Machine-learning estimates, not calculations

Q: What does surrogate r2SCAN+rVV10 give for the Ti2GaC (0001) [P63/mmc]/WSi2 (001) [I4/mmm] interface?
A: The work of interfacial separation is 4.68 J/m^2.

Q: What does surrogate r2SCAN+rVV10 give for the ZrO2 (110) [Fm-3m]/GdNbO4 (010) [C2/c] interface?
A: The work of interfacial separation is 1.31 J/m^2.

Q: What does surrogate r2SCAN+rVV10 give for the Mo3Ga (110) [Pm-3n]/Y2BiO2 (101) [I4/mmm] interface?
A: The work of interfacial separation is 2.43 J/m^2.